Estimated by a model fitted to DFT

Task: estimate the ML-predicted r2SCAN+rVV10 result for Fd-3m Fe3O4 (111)/Fm-3m TbTe (100).
Answer: ideal work of separation (W_sep) 1.9 J/m2

Task: estimate the ML-predicted r2SCAN+rVV10 result for Pm-3m VIr3 (111)/P-3m1 La2O2Se (0001) (remark: this method failed a lab check: work of separation).
Answer: ideal work of separation (W_sep) 1.6 J/m2

Q: What does ML-predicted r2SCAN+rVV10 give for Fm-3m YH2 (111)/Pm-3m Pd3Sn (111)?
A: The ideal work of separation (W_sep) is 2.2 J/m2.

Task: estimate the ML-predicted r2SCAN+rVV10 result for P63/mmc Ru (10-10)/I4/mcm Ta2B (211).
Answer: ideal work of separation (W_sep) 6 J/m2

Q: What does ML-predicted r2SCAN+rVV10 give for P63/mmc Er (0001)/Cmcm CaAg (111)?
A: The ideal work of separation (W_sep) is 1.8 J/m2.

Task: estimate the ML-predicted r2SCAN+rVV10 result for R-3m KTbS2 (0001)/Fm-3m ZrO2 (111).
Answer: ideal work of separation (W_sep) 0.2 J/m2

Q: What does ML-predicted r2SCAN+rVV10 give for F-43m TiNiSn (110)/Fd-3m ZnGa2O4 (110)?
A: The ideal work of separation (W_sep) is 2.5 J/m2.

Q: What does ML-predicted r2SCAN+rVV10 give for I4/mmm Ba2ZnN2 (001)/Fm-3m K2Te (111)?
A: The ideal work of separation (W_sep) is 0.4 J/m2.

Task: estimate the ML-predicted r2SCAN+rVV10 result for I4/mmm Sr4P2O(101) on P21 Te2O5(001).
Answer: ideal work of separation (W_sep) 1.2 J/m2

Task: estimate the ML-predicted r2SCAN+rVV10 result for P4/mmm TiAlN2 (110) [rock salt (100)]/P63/mmc LaSeF (0001) (remark: this method failed a lab check: work of separation).
Answer: ideal work of separation (W_sep) 1 J/m2

Task: estimate the ML-predicted r2SCAN+rVV10 result for Fm-3m Cu (111)/Pmc21 AlGaN2 (100) [wurtzite (11-20)] (remark: this method failed a lab check: work of separation).
Answer: ideal work of separation (W_sep) 1.8 J/m2

Task: estimate the ML-predicted r2SCAN+rVV10 result for I41md TaP(001) on I-42d AgAlS2(101) (remark: this method failed a lab check: work of separation).
Answer: ideal work of separation (W_sep) 2.6 J/m2

Q: What does ML-predicted r2SCAN+rVV10 give for P4/nmm Bi2OS2 (001)/P63mc GaN (11-20)?
A: The ideal work of separation (W_sep) is 0.6 J/m2.

Task: estimate the ML-predicted r2SCAN+rVV10 result for P4/mmm FePt (100)/Fm-3m Al (100).
Answer: ideal work of separation (W_sep) 4.3 J/m2

Task: estimate the ML-predicted r2SCAN+rVV10 result for I4/mmm Y2BiO2 (001)/C2/m TaSb2 (10-1).
Answer: ideal work of separation (W_sep) 2.6 J/m2

Task: estimate the ML-predicted r2SCAN+rVV10 result for R-3m RbTmS2 (10-14)/P63mc AlN (11-20).
Answer: ideal work of separation (W_sep) 0.9 J/m2

Task: estimate the ML-predicted r2SCAN+rVV10 result for P6322 Ni3N (0001)/P63/mcm Nb5N6 (0001).
Answer: ideal work of separation (W_sep) 3 J/m2

Q: What does ML-predicted r2SCAN+rVV10 give for Pmmn RuB2(001) on Cmcm V2B3(010)?
A: The ideal work of separation (W_sep) is 5.2 J/m2.

Q: What does ML-predicted r2SCAN+rVV10 give for P3121 IrGe4 (0001)/Cmcm YGe (001)?
A: The ideal work of separation (W_sep) is 2 J/m2.

Q: What does ML-predicted r2SCAN+rVV10 give for Pnma SrCaSi (100)/Pmc21 AlGaN2 (010) [wurtzite (10-10)]?
A: The ideal work of separation (W_sep) is 1.7 J/m2.

Q: What does ML-predicted r2SCAN+rVV10 give for I4/m Ti5Se4 (110)/Fd-3m YNi2 (110)?
A: The ideal work of separation (W_sep) is 2.3 J/m2.

Q: What does ML-predicted r2SCAN+rVV10 give for C2/m NbSb2(10-1) on I4/mmm Na2HgO2(001) (remark: this method failed a lab check: work of separation)?
A: The ideal work of separation (W_sep) is 0.3 J/m2.

Q: What does ML-predicted r2SCAN+rVV10 give for F-43m GaN(110) on P42/mnm CoF2(100)?
A: The ideal work of separation (W_sep) is 2.7 J/m2.

Task: estimate the ML-predicted r2SCAN+rVV10 result for Fddd TiGe2 (111)/Cmcm VB (001).
Answer: ideal work of separation (W_sep) 3.7 J/m2